A fitted model's guesses (not simulated directly).

We ran an ML model of the study of adsorption in HSE06 (starting from r2SCAN's structures) on the (31$\bar{2}$) face of Sc$_{2}$Ta$_{3}$C$_{4}$ [C2/m, no. 12] and found that its E$_{ad}$ of O using HSE06 is -2.40 eV.
We ran ML-DFT (r2SCAN) on amorphous Fe$_{0.6}$Al$_{0.17}$B$_{0.23}$ alloy (remark: a learned potential made the glass) and found that its formation energy is -0.04 eV atom⁻¹.
We ran ML-r2SCAN+rVV10 on amorphous aluminum phosphorus zirconium hafnium oxynitride (P/(Al+P+Zr+Hf) = 0.29, Zr/(Al+P+Zr+Hf) = 0.12, Hf/(Al+P+Zr+Hf) = 0.07, N/(N+O) = 0.35) (remark: a learned potential made the glass) and found that its formation energy is -2.43 eV atom⁻¹.
We ran ML-hybrid DFT (HSE06) on Cs$_{4}$IrO$_{4}$ [I4/m, no. 87] and found that its high-frequency dielectric constant is 3.57.